Estimates, from a fitted model

For each compound: ML-estimated maximum zone-centre phonon frequency [cm⁻¹]; ML-estimated formation energy [eV/atom]; ML-estimated characteristic Debye temperature [K]; ML-estimated thermal conductivity k [W m⁻¹ K⁻¹]; ML-estimated volume per atom [Å³]
Na2RuS3: 390, -0.9, 268, 2.05, 19.7
KLiSe5: 330, -0.60, 175, 0.85, 27
K2ReBr5.52Cl0.48: 270, -1.2, 134, 0.57, 31
KSb0.6C7.4: 1700, 0.07, 439, 49.4, 13.1
Pr2Ti2Se2O5: 630, -3.1, 350, 2.37, 16.3
CsTa(PtO3)3: 780, -1.4, 276, 5.0, 14.8
LiWCl7: 450, -1.2, 173, 1.30, 24
HfNF: 710, -2.8, 416, 6.2, 12.2
BaCs2Mo2O8: 910, -2.4, 215, 1.23, 20
Ho2CdI8: 170, -1.3, 114, 0.474, 40
Sm4MoO8: 700, -3.4, 404, 1.72, 14.1
CoPbN2: 750, 0.28, 288, 11.0, 14.0
Mg2As0.82P1.18O7: 1200, -2.6, 615, 4.05, 11.1
Cu3Mg2TaO6: 790, -2.2, 429, 2.55, 11.8
Mg10Sn3O14F4: 730, -2.9, 600, 6.2, 10.6
Al3Ge3Nb4Tb2: 370, -0.63, 369, 11.0, 18.5
Na3PSe8: 400, -0.59, 182, 0.90, 26
ErAsO4: 900, -2.7, 440, 9.2, 12.8
K0.015Na0.735CoO2: 670, -1.5, 445, 6.5, 10.7
EuB6PAu2O16: 1600, -2.3, 368, 4.53, 12.3
Sr2Mn3O8: 660, -2.4, 472, 3.67, 12.4
Ba3P3N7: 1200, -1.2, 404, 4.63, 14.8
CdZrN2: 620, -1.0, 432, 7.3, 13.1
Cs2La2Sn3O10: 720, -2.6, 416, 2.74, 15.3
Sr2AlSnN: 570, -0.76, 297, 1.76, 25
Li0.2Na0.8Mn2Mo2O10H3: 1900, -1.8, 362, 1.65, 12.0
Zn0.98Mg0.02As2O4: 810, -1.5, 285, 1.81, 14.5
CrPtRbSe3: 280, -0.78, 168, 1.23, 25
Sr2PtTiO6: 790, -2.6, 407, 4.27, 12.1
Mn2Ge6Te (space group P42/mnm): 260, -0.08, 299, 6.9, 18.4
Hf0.01Zr0.99SiO4: 1000, -3.5, 719, 12.1, 10.9
YbNdS3: 320, -2.3, 273, 1.37, 23